Surrogate-model predictions for real and hypothetical materials

AcIrSe3 (space group Pnma) by ML-r2SCAN -> estimated energy gap 0.75 eV
Ti2PSe2 (space group R-3m) by ML-r2SCAN+D4 -> estimated energy gap 0.00 eV
As2TeS2 (space group Pmn21) by ML-r2SCAN -> estimated energy gap 1.22 eV
Mg2Ni (space group Fmmm) by ML-r2SCAN -> estimated energy gap 0.00 eV
Hf6Sc5CuNi6 (space group P212121) by ML-r2SCAN -> estimated energy gap 0.00 eV
AgV2F11 (space group Ibam) by ML-r2SCAN -> estimated energy gap 1.14 eV
Pt2RhGa (space group Fmmm) by ML-r2SCAN -> estimated energy gap 0.00 eV
Ba2Ga7In (space group P-4m2) by ML-r2SCAN+rVV10 -> estimated energy gap 0.00 eV
Mn2Mg3Ag2Au (space group P-4m2) by ML-r2SCAN -> estimated energy gap 0.00 eV
ScGeTaN4 (space group P41) by ML-r2SCAN+rVV10 -> estimated energy gap 0.48 eV
Sr4CdO5 (space group Pmn21) by ML-r2SCAN -> estimated energy gap 2.10 eV
BaY3Cr3HfO12 (space group P1) by ML-r2SCAN+U -> estimated energy gap 2.91 eV
Ta2Ti2Sb2N (space group I4/mmm) by ML-r2SCAN -> estimated energy gap 0.00 eV
Ni7Ag4Te4As7 (space group P4/nmm) by ML-r2SCAN+rVV10 -> estimated energy gap 0.00 eV
CuMgCoO4 (space group P1) by ML-r2SCAN+U -> estimated energy gap 0.61 eV
RbBiF4 (space group Pnma) by ML-r2SCAN -> estimated energy gap 5.26 eV